Ga₁₄Ge₁₀As₃₆Sb₂₅Te₁₅ glass (at.%) by ML-r²SCAN+D3 (remark: a learned potential made the glass) => estimated band gap excluding tail states 1.2 eV
amorphous Ga34Te66 by ML-r²SCAN+D3 (remark: a learned potential made the glass) => estimated band gap excluding tail states 1.2 eV
Ga₁₀As₁₁Se₇₉ glass (at.%) by ML-r²SCAN+D3 (remark: a learned potential made the glass) => estimated band gap excluding tail states 1.4 eV
Si₀.₇₉Y₀.₁₂Ta₀.₀₉O₁.₁₄N₀.₅₆ glass by ML-HSE06 hybrid DFT (remark: a learned potential made the glass) => estimated band gap Eg including band-tail states 3.9 eV